Surrogate-model predictions

{"formula": "orthorhombic chromium monoboride (111) deposited on fcc cobalt (100)", "xc": "ML-predicted r2SCAN+rVV10", "work of separation [J/m²]": 4.8}
{"formula": "Fm-3m TiN(100) on F-43m BN(100)", "xc": "ML-predicted r2SCAN+rVV10", "remark": "this method failed a lab check: work of separation", "work of separation [J/m²]": 2}
{"formula": "trigonal silver subfluoride (01-11) deposited on cubic strontium sulfide (100)", "xc": "ML-predicted r2SCAN+rVV10", "remark": "this method failed a lab check: work of separation", "work of separation [J/m²]": 1}
{"formula": "cubic ruthenium aluminide (110) deposited on monoclinic indium tantalate (010)", "xc": "ML-predicted r2SCAN+rVV10", "remark": "this method failed a lab check: work of separation", "work of separation [J/m²]": 1.9}
{"formula": "hexagonal ruthenium (10-11) deposited on cubic ScPtSb (110)", "xc": "ML-predicted r2SCAN+rVV10", "remark": "this method failed a lab check: work of separation", "work of separation [J/m²]": 3.5}
{"formula": "hexagonal SrPd5 (10-10) deposited on rhombohedral AgScO2 (0001)", "xc": "ML-predicted r2SCAN+rVV10", "remark": "this method failed a lab check: work of separation", "work of separation [J/m²]": 2.2}
{"formula": "tetragonal TiGa3 (001) deposited on orthorhombic OsAs2 (010)", "xc": "ML-predicted r2SCAN+rVV10", "remark": "this method failed a lab check: work of separation", "work of separation [J/m²]": 2.6}
{"formula": "film of platinum (111) on sodium oxide (110) (antifluorite type)", "xc": "ML-predicted r2SCAN+rVV10", "remark": "this method failed a lab check: a work of adhesion's change between two substrates", "work of separation [J/m²]": 1.3}
{"formula": "bcc niobium (110) deposited on monoclinic scandium tantalate (010)", "xc": "ML-predicted r2SCAN+rVV10", "remark": "this method failed a lab check: work of separation", "work of separation [J/m²]": 1.8}
{"formula": "cubic zirconium nitride (100) deposited on wurtz-stannite Cu2HgSiS4 (110)", "xc": "ML-predicted r2SCAN+rVV10", "remark": "this method failed a lab check: work of separation", "work of separation [J/m²]": 1.2}
{"formula": "hexagonal Zr5Al3C (10-10) deposited on tetragonal cadmium germanium arsenide (110)", "xc": "ML-predicted r2SCAN+rVV10", "remark": "this method failed a lab check: work of separation", "work of separation [J/m²]": 2.3}
{"formula": "orthorhombic Hf3AlN (021) deposited on monoclinic HZO (001) [ferroelectric hafnia (100)]", "xc": "ML-predicted r2SCAN+rVV10", "remark": "this method failed a lab check: work of separation", "work of separation [J/m²]": 2.4}